compound & space group & case & theory & remark & valence band maximum below the vacuum level [eV] \\
\hline
InFeO3 & R-3c & (10-14) surface plane, from the bulk band edges & ML-r²SCAN+U & - & 7.04 \\
SrFeF4 & Cmc21 & (010) surface plane, from the bulk band edges & ML-DFT-HSE06 & - & 5.41 \\
Cu(GaF4)2 & C2/m & (110) surface plane, from the bulk band edges & ML-r²SCAN+rVV10 & - & 8.75 \\
K4Dy3BiSe8 & C2/c & (110) surface plane, from the bulk band edges & ML-DFT-HSE06 & 4f levels left out & 5.06 \\
PbFeV2O7 & P-1 & (111) surface plane, from the bulk band edges & ML-r²SCAN+U & - & 5.68 \\
La2O3 & C2/m & (010) surface plane, from the bulk band edges & ML-DFT-r2SCAN & - & 4.23 \\
FeAgF3 & P-1 & (001) surface, from the bulk band edges & ML-r²SCAN+U+rVV10 & - & 5.29 \\
Ca5ZnO6 & C2/m & (10-1) surface plane, from the bulk band edges & ML-DFT-r2SCAN & - & 4.51 \\